Estimates for ideal, clean interfaces

| Formula | Functional | Remark | Result |
|---|---|---|---|
| TaRu(101) (P4/mmm) on ZnSnSb2(110) (I-42d) | estimated r2SCAN+rVV10 | this method failed a lab check: work of separation | work of separation (WoS) 2.3 J/m² |
| AgMg(110) on B-ended ScB2(11−21) (aluminium diboride structure) | estimated r2SCAN+rVV10 | this method has passed no lab check, and failed one on pairs that react | interfacial cleavage energy 2.5 J/m² |
| Ir(111) (Fm-3m) on Bi2O2Se(112) (I4/mmm) | estimated r2SCAN+rVV10 | this method failed a lab check: work of separation | work of separation (WoS) 1.6 J/m² |
| NbGa3(101) (I4/mmm) on CoPt(101) (P4/mmm) | estimated r2SCAN+rVV10 | - | work of separation (WoS) 3.6 J/m² |
| CoPt(101) (P4/mmm) on VH2(111) (Fm-3m) | estimated r2SCAN+rVV10 | - | work of separation (WoS) 3.1 J/m² |
| YbIn(100) (Pm-3m) on Pd3B(001) (Pnma) | estimated r2SCAN+rVV10 | - | work of separation (WoS) 2.9 J/m² |
| YB2(11-20) (P6/mmm) on AlInP2(100) (P-4m2) [zincblende (110)] | estimated r2SCAN+rVV10 | this method failed a lab check: work of separation | work of separation (WoS) 2.5 J/m² |
| ZrS2(0001) (P-3m1) on Li2ZrF6(10-11) (P-31m) | estimated r2SCAN+rVV10 | - | work of separation (WoS) 0.2 J/m² |
| IrO2(101) (P42/mnm) on HfRu(111) (Pm-3m) | estimated r2SCAN+rVV10 | - | work of separation (WoS) 4.1 J/m² |
| I4/mcm Zr2Ni(211) on Pm-3m MgAg(100) | estimated r2SCAN+rVV10 | - | work of separation (WoS) 2.6 J/m² |
| V(110)/Ti-terminated Mn5Si3-type Ti5Si3(10−11) | estimated r2SCAN+rVV10 | this method has passed no lab check, and failed one on pairs that react | interfacial cleavage energy 4.2 J/m² |
| Y3Ge5(001) (Fdd2) on Al(100) (Fm-3m) | estimated r2SCAN+rVV10 | - | work of separation (WoS) 2 J/m² |